Values estimated by a neural network for materials that may not exist (not first-principles results):

[ML-r2SCAN] Be3Ru2Ge in P4/mmm, no. 123: plasma frequency ωp = 5.9 eV
[ML-r2SCAN] GaZnPt2Ca in I-4m2, no. 119: plasma frequency ωp = 5.7 eV
[ML-r2SCAN] InPtNi4 in F-43m, no. 216: plasma frequency ωp = 4.6 eV
[ML-r2SCAN] Zr7Co2N2 in Imm2: plasma frequency ωp = 2.2 eV
[ML-r2SCAN] Mg2NbY2 in C2/c, no. 15: plasma frequency ωp = 2.2 eV
[ML-r2SCAN] Mg4YCa3 in P4/mmm, no. 123: plasma frequency ωp = 4.2 eV
[ML-r2SCAN] Sn2In2LaBa in P-3m1, no. 164: plasma frequency ωp = 3.1 eV
[ML-r²SCAN+rVV10] AlZn2LaSi in Imm2, no. 44: plasma frequency ωp = 3.3 eV
[ML-r2SCAN] PdRh6Fe in P4/mmm, no. 123: plasma frequency ωp = 5.0 eV
[ML-r2SCAN] Pr5Si3 in I4/mcm, no. 140: plasma energy ħω_p (r2SCAN) = 2.0 eV
[ML-r2SCAN] BiOSbSe2 in P4/nmm, no. 129: plasma frequency ωp = 2.3 eV
[ML-r2SCAN] RhMoTaCr in F-43m, no. 216: plasma frequency ωp = 3.3 eV
[ML-r2SCAN] PdBiAl2Li4 in P4/m, no. 83: plasma frequency ωp = 4.9 eV
[ML-r2SCAN] RhCrAl7Zr4Hf in I422, no. 97: plasma frequency ωp = 2.1 eV
[ML-r2SCAN] Ru2ZrAg in Fm-3m: plasma frequency ωp = 5.2 eV
[ML-r2SCAN] Ga3Ir4Mn in R-3m, no. 166: plasma frequency ωp = 4.2 eV
[ML-r2SCAN] Co6CaGe in P4/mmm, no. 123: plasma frequency ωp = 4.2 eV
[ML-r2SCAN] TaHfPS in P-3m1, no. 164: plasma frequency ωp = 2.9 eV
[ML-r²SCAN+rVV10] Sn6MnSb3Se5 in Ima2, no. 46: plasma frequency ωp = 2.6 eV
[ML-r2SCAN] Sr2Zn2CrSi5Ag4 in R3m, no. 160: plasma frequency ωp = 3.6 eV
[ML-r2SCAN] HfNi4Al3 in R-3m: plasma frequency ωp = 4.6 eV
[ML-r2SCAN] Y4AlGa8 in Pmm2: plasma frequency ωp = 3.8 eV
[ML-r2SCAN] NbTiCa2N4 in P2/m, no. 10: plasma frequency ωp = 4.2 eV
[ML-r²SCAN+rVV10, from the Fermi surface] Bi5Pd4 in I4/mmm, no. 139: average unscreened plasma frequency = 4.8 eV